Output of a DFT surrogate for materials that may not exist (not calculations):

formula, symmetry, system, theory, remark, result
zinc tin phosphide, I-42d, P_Zn center, ML-HSE06, further charges may be stable, (+/0) CTL above the VBM 1.12 eV
SrPtGe, P213, (110)-oriented surface, ML-r²SCAN+rVV10, -, work function 2.63 eV
a-Sb39Se61 (at.%), -, -, ML-HSE06, a learned potential made the glass, estimated bandgap energy with band tails omitted 1.73 eV
BaMgSi, P4/nmm, (110) surface, ML-r²SCAN, -, work function 2.41 eV